Estimated by a model fitted to DFT

formula  method  remark  work of separation [J/m²]
I4/mmm Sr4As2O(001) on I4/mmm OsAl2(001)  ML-predicted r2SCAN+rVV10  -  1.16
Pnma BaCO3(001) on I41/a SrWO4(101)  ML-predicted r2SCAN+rVV10  -  0.93
Ir(100) [Fm-3m]/Cu2ZnSnS4(001) [I-4]  ML-predicted r2SCAN+rVV10  this method failed a lab check: work of separation  2.34
ZrRu(110) [Pm-3m]/Ni2In3(01-11) [P-3m1]  ML-predicted r2SCAN+rVV10  -  2.66
Mo3Al2C(100) [P4132]/Sr4As2O(001) [I4/mmm]  ML-predicted r2SCAN+rVV10  this method failed a lab check: work of separation  1.85
Ir(001) on IrO2(100) (rutile structure)  ML-predicted r2SCAN+rVV10  this method has passed no lab check, and failed one on pairs that react  3.47
TaNi3(001) [Pmmn]/Na3P(10-10) [P63/mmc]  ML-predicted r2SCAN+rVV10  this method failed a lab check: work of separation  1.53
R-3m AgScO2(01-12) on Pnma BaCl2(100)  ML-predicted r2SCAN+rVV10  -  0.46
Ni5Ge3(110) [C2]/BaTe2(112) [I4/mcm]  ML-predicted r2SCAN+rVV10  this method failed a lab check: work of separation  1.52
Cr(110) on a layered boron nitride-type BN(0001) substrate  ML-predicted r2SCAN+rVV10  this method failed its lab check  1.26
Pm-3n V3Sn(110) on I-42d CuInS2(101)  ML-predicted r2SCAN+rVV10  this method failed a lab check: work of separation  3.35
SrPd2(111) [Fd-3m]/PaAs2(001) [P4/nmm]  ML-predicted r2SCAN+rVV10  -  1.75
Pca21 CoAsS(010) on Cmc21 Bi2GeO5(100)  ML-predicted r2SCAN+rVV10  -  1.47
ScPt(111) [Pm-3m]/K3Sb(0001) [P63/mmc]  ML-predicted r2SCAN+rVV10  this method failed a lab check: work of separation  0.86
TaB2(10-11) [P6/mmm]/Ru(10-10) [P63/mmc]  ML-predicted r2SCAN+rVV10  -  4.83
Fd-3m La2Sn2O7(100) on Fm-3m RbBr(100)  ML-predicted r2SCAN+rVV10  -  0.63
ScPt3(111) [Pm-3m]/Er(0001) [P63/mmc]  ML-predicted r2SCAN+rVV10  -  4.18
LaRh(001) [Cmcm]/Tl(10-11) [P63/mmc]  ML-predicted r2SCAN+rVV10  -  1.64
ScPt3(111) [Pm-3m]/Pt2B(0001) [P63/mmc]  ML-predicted r2SCAN+rVV10  -  4.09
HoHg(111) [Pm-3m]/AlTi4N3(0001) [P63/mmc]  ML-predicted r2SCAN+rVV10  -  3.14
TeO3(11-20) [R-3c]/RuGa2(001) [Fddd]  ML-predicted r2SCAN+rVV10  -  3.37
I4/mcm V5Si3(100) on Pm-3m HfRu(110)  ML-predicted r2SCAN+rVV10  -  4.18
InGaO3(0001) [P63/mmc]/Ba3P2O8(0001) [R-3m]  ML-predicted r2SCAN+rVV10  -  0.54
Fm-3m Li2O(111) on Pnma SrZnO2(001)  ML-predicted r2SCAN+rVV10  -  0.98